According to ML-r²SCAN, a largely disordered AgSr gate electrode on HfSiO₄, interfacial oxygen 2 nm⁻² (remark: a learned potential made the glass; this method failed a lab check) has an effective gate work function φm,eff of 3.7 eV.
At the ML-r2SCAN+rVV10 level, Si₀.₇₁Al₀.₁₅Ba₀.₁₄OxNy glass (N/(N+O) = 0.37) (remark: a learned potential made the glass) shows an energy of formation from the elements of -2.3 eV atom⁻¹.
According to ML-r²SCAN, VSNO₄ (Ima2) (remark: without LO-TO splitting) has a highest phonon wavenumber at q = 0 (without LO–TO splitting) of 1324 cm-1.
According to ML-r²SCAN, a Zr₂Cu/GaN (0001) stack has an interface energy per unit area of -1.0 J m⁻².
At the ML-r2SCAN with HSE06's shift level, La₀.₆₅Y₀.₃₅O₁.₅ glass (remark: a learned potential made the glass; this method failed a lab check) shows a predicted Tauc optical gap of 5.0 eV.
According to ML-HSE, Bi(CO₃)F (Amm2) has a predicted band gap Eg of 4.9 eV.
According to an ML model of a learned potential, amorphous La46Al33Ta11Si10 oxide has a mass per unit volume of 5.3 g/cm³.
According to ML-r2SCAN+rVV10 with HSE06 band edges, monolayer GaTe on a Pb (100) electrode (remark: this method failed a lab check) has an n-type barrier height of 0.5 eV.
At the ML-HSE level, Na₃In₂N₃ (P6₃mc) shows a ΔEf of 0.0 eV atom⁻¹.
According to ML-r²SCAN, FrNa₂Cu₃P₂ (R-3m) (remark: without LO-TO splitting) has a highest phonon wavenumber at q = 0 (without LO–TO splitting) of 367 cm-1.
According to ML-r2SCAN+rVV10, AgNi₃AlO₅ (P-31m) has a predicted band gap Eg of 1.5 eV.
At the ML-r²SCAN level, a PdH/c-BN (110) stack shows an interface energy per unit area of 2.8 J m⁻².
According to ML-r2SCAN with HSE06 band edges, Ba on the Si site (Ba_Si) in Rb₆Si₁₀O₂₃ (P-62m) (remark: further charges may be stable) has a (0/+1) CTL above the VBM of 1.2 eV.
At the ML-r²SCAN level, Mo₂Ge(110) surface (I4/mcm) shows a workfunction of 4.5 eV.
According to ML-r2SCAN+U and HSE06, Y₃BiTi₄O₁₄ (C2/m) has a static dielectric constant of 99.
At the ML-r²SCAN level, SrCuIn (P2₁/m) shows a Drude plasma energy ħΩ_p of 3.6 eV.